Surrogate-model predictions (not simulated directly).

NiAl(110) on Ca-ended CaZrO3(010) (orthorhombic perovskite structure)
functional: ML-r2SCAN+rVV10
remark: this method failed a lab check
reversible work per unit area to separate the interface into two free surfaces: 1.28 J/m2

Fe (110) on top of N-terminated ε-TaN-structured TaN (11−21)
functional: ML-r2SCAN+rVV10
remark: this method failed a lab check
reversible work per unit area to separate the interface into two free surfaces: 3.44 J/m2

CuPd(110) on Sc-ended ScB2(0001) (aluminium diboride structure)
functional: ML-r2SCAN+rVV10
remark: this method failed a lab check
reversible work per unit area to separate the interface into two free surfaces: 4.19 J/m2

Pd (111) on top of Ti-terminated CaTiO3 (010)
functional: ML-r2SCAN+rVV10
remark: this method failed a lab check
reversible work per unit area to separate the interface into two free surfaces: 1.37 J/m2